Estimated by a model fitted to DFT

Formula & Theory & Remark & Result \\
\hline
wurtzite-stannite Cu$_{2}$MgSiS$_{4}$(010)/tetragonal SrS$_{2}$(100) interface & ML-predicted r2SCAN+rVV10 & - & work of interfacial separation 0.9 J/m² \\
P63/mmc AuSn(0001) on R-3m AgScO2(0001) & ML-predicted r2SCAN+rVV10 & this method failed a lab check: work of separation & work of interfacial separation 1.96 J/m² \\
hexagonal Ru(10$\bar{1}$1)/ilmenite-type CaSnO$_{3}$(0001) interface & ML-predicted r2SCAN+rVV10 & this method failed a lab check: work of separation & work of interfacial separation 1.04 J/m² \\
hexagonal V$_{2}$AlC(0001)/cubic Cu$_{3}$VS$_{4}$(110) interface & ML-predicted r2SCAN+rVV10 & this method failed a lab check: work of separation & work of interfacial separation 2.83 J/m² \\
tetragonal WB(001)/monoclinic Nb$_{6}$C$_{5}$(021) interface & ML-predicted r2SCAN+rVV10 & - & work of interfacial separation 3.04 J/m² \\
cubic LuMg(100)/orthorhombic Ir$_{3}$Si$_{4}$(100) interface & ML-predicted r2SCAN+rVV10 & - & work of interfacial separation 4.18 J/m² \\
cubic NaCl(100)/cubic Li$_{2}$S(110) interface & ML-predicted r2SCAN+rVV10 & - & work of interfacial separation 0.49 J/m² \\
V(110) bonded to 4H-type SiC(10$\bar{1}$0) & ML-predicted r2SCAN+rVV10 & this method failed its lab check & work of separation (WoS) 4.53 J/m² \\
Fm-3m Al(110) on I4/mcm Mo5Ge3(110) & ML-predicted r2SCAN+rVV10 & - & work of interfacial separation 3.07 J/m² \\
rutile-type IrO$_{2}$(100)/NaCl-type ThP(100) interface & ML-predicted r2SCAN+rVV10 & - & work of interfacial separation 3.25 J/m² \\
hexagonal Ti(0001)/tetragonal Mn$_{2}$Au(001) interface & ML-predicted r2SCAN+rVV10 & - & work of interfacial separation 3.89 J/m² \\
orthorhombic CaSnO$_{3}$(001)/trigonal Ho$_{2}$O$_{2}$Se(01$\bar{1}$1) interface & ML-predicted r2SCAN+rVV10 & - & work of interfacial separation 1.13 J/m² \\
Fd-3m Si(110) on C2/c BiO2(100) & ML-predicted r2SCAN+rVV10 & - & work of interfacial separation 3.77 J/m² \\
orthorhombic V$_{2}$MoO$_{8}$(010)/cubic ZrO$_{2}$(111) interface & ML-predicted r2SCAN+rVV10 & - & work of interfacial separation 1.2 J/m² \\
trigonal Er$_{2}$O$_{2}$Se(0001)/orthorhombic Bi$_{2}$O$_{2}$S(110) interface & ML-predicted r2SCAN+rVV10 & - & work of interfacial separation 0.57 J/m² \\
tetragonal Pt$_{3}$Ge(101)/rhombohedral ZnSnF$_{6}$(01$\bar{1}$2) interface & ML-predicted r2SCAN+rVV10 & this method failed a lab check: work of separation & work of interfacial separation 0.5 J/m² \\
cubic ScAl$_{3}$(100)/tetragonal Bi$_{2}$O$_{2}$Se(101) interface & ML-predicted r2SCAN+rVV10 & this method failed a lab check: work of separation & work of interfacial separation 1.28 J/m² \\
orthorhombic YF$_{3}$(010)/cubic SnTe(110) interface & ML-predicted r2SCAN+rVV10 & - & work of interfacial separation 0.37 J/m² \\
tetragonal TiGa$_{3}$(001)/orthorhombic OsAs$_{2}$(010) interface & ML-predicted r2SCAN+rVV10 & this method failed a lab check: work of separation & work of interfacial separation 2.6 J/m² \\
trigonal TiSe$_{2}$(0001)/cubic NbO(100) interface & ML-predicted r2SCAN+rVV10 & - & work of interfacial separation 1.94 J/m² \\
CrB-type NiB(010)/tetragonal TiAl(101) interface & ML-predicted r2SCAN+rVV10 & - & work of interfacial separation 3.55 J/m² \\
hexagonal ZnO(10$\bar{1}$0)/tetragonal Na$_{2}$HgO$_{2}$(001) interface & ML-predicted r2SCAN+rVV10 & - & work of interfacial separation 0.82 J/m² \\
hexagonal AuSn(0001)/Mn5Si3-type Ti$_{5}$Si$_{3}$(0001) interface & ML-predicted r2SCAN+rVV10 & - & work of interfacial separation 3.41 J/m² \\
Pt$_{3}$Sn(111) bonded to polar orthorhombic hafnia-type HfO$_{2}$(110) & ML-predicted r2SCAN+rVV10 & this method failed a lab check: a work of adhesion's change between two substrates & work of separation (WoS) 1.5 J/m² \\